Wherever a method is named below, the value is a machine-learned estimate of what it would give, not a calculation or measurement. Some random noise has been added.

For a pair of adjacent defects in Si3N4 (P63/m) comprising one Al atom in an interstitial position and the Bi_Si substitutional defect, the ML-HSE06 pair dissociation energy (energy needed to split the neutral pair into isolated neutral defects) is 5.6 eV.
What does ML-HSE06 give for the binding energy (neutral pair relative to its separate neutral parts, positive if bound) of the Al interstitial paired with the Li-on-Ga substitution at nearest-neighbour distance in wurtzite GaN? 7.7 eV.
Our ML-r2SCAN estimate of the work of separation after relaxation for Ca(111) on Al-ended 211 MAX-type Ti2AlC(0001) with an amount of C equivalent to 1/4 ML trapped beneath the film (remark: not checked against measurements) is 1.9 J/m2.
The predicted interface segregation energy (lowest-energy interface site minus semiconductor bulk site) for one Zn atom in an interstitial position at the boundary between Ge(111) and a film of Y5Ge3 (Mn5Si3 type) (remark: an idealized interface), using ML-r2SCAN, is -2.94 eV.
The relaxed work of separation that ML-r2SCAN assigns to a film of Cr(110) on Ta-ended TaN(0001) (tungsten carbide structure) with 0.42 ML of Cl at the interface (remark: not checked against measurements) is about 0.4 J/m².
For reference, the ML-r2SCAN interfacial segregation energy for the LaGe/Ge(110) heterointerface hosting a substitutional Te atom (remark: an idealized interface) is about -2.8 eV.
With exchange and correlation described by ML-r2SCAN, the best-site segregation energy for a single H interstitial at an interface site in the CoSi/Si(110) stack (remark: an idealized interface) is about -1.2 eV.
The pairing energy (isolated neutral defects minus neutral pair, positive if bound) that ML-HSE06 assigns to Sb on the O sublattice next to one O atom in an interstitial position in rock-salt MgO is 1.5 eV.
Our ML-HSE06 estimate of the pair stabilization energy (energy saved by combining two neutral defects into a neutral complex) for a single S interstitial and interstitial Fe in adjacent positions in the bulk 2H-WSe2 lattice is 1.17 eV.
Question: For W at an interstitial site at the buried interface of ZrVSi-covered Si(001) (remark: an idealized interface), what is the energy of segregation (dopant at the optimal interface site minus dopant in the semiconductor) in ML-r2SCAN? Answer: about -2.6 eV.
